Machine-learning estimates for materials that may not exist.

[ML-r2SCAN with HSE06 band edges] monoclinic Pb2(SO4)F2 (lead fluoride sulfate) [C2/c], Cl_O defect, at the chemical potential limit most favorable to the defect (remark: further charges may be stable): ΔH_f (E_F = E_VBM + E_g/2) = 1.8 eV
[ML-r2SCAN+rVV10 with HSE06 band edges] orthorhombic MgBeTe2 [Cmce], Be_Mg defect, at the chemical potential limit most favorable to the defect (remark: further charges may be stable): ΔH_f (E_F = E_VBM + E_g/2) = 0.3 eV
[ML-r2SCAN with HSE06 band edges] tetragonal LiAlZn2TeS6 [I-4], Ge_Zn defect, at the chemical potential limit most favorable to the defect (remark: further charges may be stable): ΔH_f (E_F = E_VBM + E_g/2) = 0.9 eV
[an ML model of the study of a defect (r2SCAN, against HSE06's band edges)] In4As3O12 [P-1], Er on In's site (remark: further charges may be stable): ΔH_f of the defect at E_F = E_VBM + E_g/2 in its most favorable growth limit = 0.3 eV
[ML-r2SCAN with HSE06 band edges] monoclinic TaON (tantalum oxynitride) [P2_1/c], F_O defect, at the chemical potential limit most favorable to the defect (remark: further charges may be stable): ΔH_f (E_F = E_VBM + E_g/2) = -0.8 eV
[ML-r2SCAN+rVV10 with HSE06 band edges] monoclinic Pt2SnS6 [C2/m], Sn_Pt defect, at the chemical potential limit most favorable to the defect (remark: further charges may be stable): ΔH_f (E_F = E_VBM + E_g/2) = 0.0 eV
[an ML model of the study of a defect (r2SCAN, against HSE06's band edges)] hexagonal LaPa7O19 [P-6c2], N_O defect (remark: further charges may be stable): ΔH_f of the defect at E_F = E_VBM + E_g/2 in its most favorable growth limit = 1.8 eV
[ML-r2SCAN with HSE06 band edges] skutterudite iridium triarsenide, O_As defect, at the chemical potential limit most favorable to the defect (remark: further charges may be stable): ΔH_f (E_F = E_VBM + E_g/2) = 2.1 eV
[ML-r2SCAN+rVV10 with HSE06 band edges] orthorhombic Ca3As4 [Fdd2], V_As defect, at the chemical potential limit most favorable to the defect (remark: further charges may be stable): ΔH_f (E_F = E_VBM + E_g/2) = 1.0 eV
[an ML model of the study of a defect (r2SCAN, against HSE06's band edges)] monoclinic C6H6N4S4 [C2/c], S_i defect (remark: further charges may be stable): ΔH_f of the defect at E_F = E_VBM + E_g/2 in its most favorable growth limit = 1.0 eV
[an ML model of the study of a defect (r2SCAN, against HSE06's band edges)] trigonal AcScUO6 [P-31c], Mg_Ac defect (remark: further charges may be stable): ΔH_f of the defect at E_F = E_VBM + E_g/2 in its most favorable growth limit = 2.0 eV
[ML-r2SCAN+rVV10 with HSE06 band edges] hexagonal ScInS2 [P6_3/mmc], V_Sc defect, at the chemical potential limit most favorable to the defect (remark: further charges may be stable): ΔH_f (E_F = E_VBM + E_g/2) = 0.2 eV
[ML-r2SCAN+rVV10 with HSE06 band edges] orthorhombic WMoSe4 [Cmm2], Ni_Mo defect, at the chemical potential limit most favorable to the defect (remark: further charges may be stable): ΔH_f (E_F = E_VBM + E_g/2) = 2.2 eV
[an ML model of the study of a defect (r2SCAN+rVV10, against HSE06's band edges)] monoclinic AgHg2InS4 [Cm], Li_Hg defect (remark: further charges may be stable): ΔH_f of the defect at E_F = E_VBM + E_g/2 in its most favorable growth limit = 0.3 eV
[ML-r2SCAN with HSE06 band edges] trigonal LiAgBeSiS4 [P3_2], Si_Li defect, at the chemical potential limit most favorable to the defect (remark: further charges may be stable): ΔH_f (E_F = E_VBM + E_g/2) = 3.1 eV
[ML-r2SCAN with HSE06 band edges] Al2S3 [Imm2], interstitial S, in the growth that favours it most (remark: further charges may be stable): ΔH_f (E_F = E_VBM + E_g/2) = 1.3 eV
[ML-r2SCAN with HSE06 band edges] stannite Cu2BeSnS4, Cu_Be defect, at the chemical potential limit most favorable to the defect (remark: further charges may be stable): ΔH_f (E_F = E_VBM + E_g/2) = 0.1 eV
[an ML model of the study of a defect (r2SCAN, against HSE06's band edges)] triclinic Ag3Cu3P2Se8 [P1], O_i defect (remark: further charges may be stable): ΔH_f of the defect at E_F = E_VBM + E_g/2 in its most favorable growth limit = 1.5 eV
[ML-r2SCAN+rVV10 with HSE06 band edges] monoclinic GeSe2 (germanium diselenide) [P2_1/c], Se_i defect, at the chemical potential limit most favorable to the defect (remark: further charges may be stable): ΔH_f (E_F = E_VBM + E_g/2) = 0.7 eV
[ML-r2SCAN with HSE06 band edges] Ca4AgB4AsO13 [P1], interstitial O, in the growth that favours it most (remark: further charges may be stable): ΔH_f (E_F = E_VBM + E_g/2) = 1.2 eV
[ML-r2SCAN with HSE06 band edges] ScNbO4 [P2/c], N on O's site, in the growth that favours it most (remark: further charges may be stable): ΔH_f (E_F = E_VBM + E_g/2) = 2.1 eV
[ML-r2SCAN with HSE06 band edges] Cr2Sn(BO3)2F2 [P-1], Al on Sn's site, in the growth that favours it most (remark: further charges may be stable): ΔH_f (E_F = E_VBM + E_g/2) = 2.9 eV
[ML-r2SCAN with HSE06 band edges] Gd3Mo4O16Cl [P-1], Cl on O's site, in the growth that favours it most (remark: further charges may be stable): ΔH_f (E_F = E_VBM + E_g/2) = 0.9 eV
[an ML model of the study of a defect (r2SCAN, against HSE06's band edges, with one trapped carrier's self-interaction removed)] BeS [F-43m], N on S's site (remark: further charges may be stable): ΔH_f of the defect at E_F = E_VBM + E_g/2 in its most favorable growth limit = 1.1 eV
[ML-r2SCAN with HSE06 band edges] rhodium(III) oxide(II), Ho_Rh defect, at the chemical potential limit most favorable to the defect (remark: further charges may be stable): ΔH_f (E_F = E_VBM + E_g/2) = 1.4 eV
[an ML model of the study of a defect (r2SCAN, against HSE06's band edges)] Cu6Zn3Sn3Se4S8 [Cm], Mg on Cu's site (remark: further charges may be stable): ΔH_f of the defect at E_F = E_VBM + E_g/2 in its most favorable growth limit = 0.5 eV
[ML-r2SCAN+rVV10 with HSE06 band edges] tetragonal HgZnBe2S4 [I-42m], S_i defect, at the chemical potential limit most favorable to the defect (remark: further charges may be stable): ΔH_f (E_F = E_VBM + E_g/2) = 2.3 eV
[ML-r2SCAN+rVV10 with HSE06 band edges] MgIn4As4Se [R3m], In vacancy, in the growth that favours it most (remark: further charges may be stable): ΔH_f (E_F = E_VBM + E_g/2) = 2.5 eV
[ML-r2SCAN with HSE06 band edges] trigonal KTa3O6(SeO3)2 [P-3m1], V_O defect, at the chemical potential limit most favorable to the defect (remark: further charges may be stable): ΔH_f (E_F = E_VBM + E_g/2) = 0.8 eV
[ML-r2SCAN with HSE06 band edges] monoclinic SnSi2O5 [C2], H_i defect, at the chemical potential limit most favorable to the defect (remark: further charges may be stable): ΔH_f (E_F = E_VBM + E_g/2) = 1.3 eV
[ML-r2SCAN with HSE06 band edges] monoclinic Ba8In8O19 [Cm], H_i defect, at the chemical potential limit most favorable to the defect (remark: further charges may be stable): ΔH_f (E_F = E_VBM + E_g/2) = 0.1 eV
[ML-r2SCAN with HSE06 band edges] orthorhombic AgScOCl2 [Cmcm], Sc_Ag defect, at the chemical potential limit most favorable to the defect (remark: further charges may be stable): ΔH_f (E_F = E_VBM + E_g/2) = 3.3 eV